{"formula": "Ba3In4Sn", "sg": "Cmcm", "xc": "ML-DFT-r2SCAN", "unscreened plasma energy (minimum over polarisation directions) [eV]": 1.05}
{"formula": "Nb4AlSnB2", "sg": "P-6m2", "xc": "ML-DFT-r2SCAN", "unscreened plasma energy (minimum over polarisation directions) [eV]": 2.69}
{"formula": "BRh2Si", "sg": "P-3m1", "xc": "ML-DFT-r2SCAN", "unscreened plasma energy (minimum over polarisation directions) [eV]": 3.12}
{"formula": "BaPdZn4", "sg": "Cmcm", "xc": "ML-DFT-r2SCAN", "unscreened plasma energy (minimum over polarisation directions) [eV]": 3.40}